Estimates for ideal, clean interfaces

Q: What does ML-predicted r²SCAN+rVV10 give for YSi2(10-10) (P6/mmm) on a SmRh(110) (Pm-3m) substrate?
A: The work of separation is 2.68 J/m².

Q: What does ML-predicted r²SCAN+rVV10 give for the Ca(111)/ζ-Fe2N-type Mo2C(101) interface (remark: this method has passed no lab check, and failed one on pairs that react)?
A: The work of separation is 2.43 J/m².

Q: What does ML-predicted r²SCAN+rVV10 give for Co(111) (Fm-3m) on a Rh(110) (Fm-3m) substrate?
A: The work of separation is 4.1 J/m².

Task: estimate the ML-predicted r²SCAN+rVV10 result for ScSi(010) (Cmcm) on an Y2Si2O7(110) (C2/m) substrate (remark: this method failed a lab check: work of separation).
Answer: work of separation 1.19 J/m²

Task: estimate the ML-predicted r²SCAN+rVV10 result for Cmcm Nb2B3(010) on P-3m1 MgCl2(0001) (remark: this method failed a lab check: work of separation).
Answer: work of separation 0.43 J/m²

Task: estimate the ML-predicted r²SCAN+rVV10 result for Ir(110) (Fm-3m) on a CrB4(100) (Pnnm) substrate.
Answer: work of separation 5.23 J/m²

Q: What does ML-predicted r²SCAN+rVV10 give for the Sc(0001)/rock salt-type HfC(110) interface (remark: this method has passed no lab check, and failed one on pairs that react)?
A: The work of separation is 4.59 J/m².

Q: What does ML-predicted r²SCAN+rVV10 give for LaSn3(100) (Pm-3m) on a BaNiF6(11-20) (R-3m) substrate (remark: this method failed a lab check: work of separation)?
A: The work of separation is 3.79 J/m².

Task: estimate the ML-predicted r²SCAN+rVV10 result for BaCu4S3(010) (Cmcm) on a ZnS(111)A (F-43m) substrate.
Answer: work of separation 0.56 J/m²

Task: estimate the ML-predicted r²SCAN+rVV10 result for Fm-3m SrO(100) on R-3c LaAlO3(10-14).
Answer: work of separation 0.92 J/m²

Task: estimate the ML-predicted r²SCAN+rVV10 result for TaN(11-20) (P-62m) on a Sc3InN(100) (Pm-3m) substrate.
Answer: work of separation 3.33 J/m²

Task: estimate the ML-predicted r²SCAN+rVV10 result for Y3Ge5(001) (Fdd2) on a Ni(110) (Fm-3m) substrate.
Answer: work of separation 3.31 J/m²

Q: What does ML-predicted r²SCAN+rVV10 give for Pb(110) (Fm-3m) on a ZnGa2O4(110) (Fd-3m) substrate (remark: this method failed a lab check: work of separation)?
A: The work of separation is 0.94 J/m².

Q: What does ML-predicted r²SCAN+rVV10 give for CoAl(110) (Pm-3m) on a Sr3As4(110) (Fdd2) substrate (remark: this method failed a lab check: work of separation)?
A: The work of separation is 1.46 J/m².

Task: estimate the ML-predicted r²SCAN+rVV10 result for Pb(100) (Fm-3m) on a HfO2(001) (P42/nmc) substrate (remark: this method failed a lab check: work of separation).
Answer: work of separation 0.48 J/m²

Task: estimate the ML-predicted r²SCAN+rVV10 result for Mo3Ge(110) (Pm-3n) on a ZnSe(110) (F-43m) substrate (remark: this method failed a lab check: work of separation).
Answer: work of separation 2.16 J/m²